CsLuZrO4 (P4/nmm, no. 129) | ML-HSE06 | net moment: 0.000 μB/atom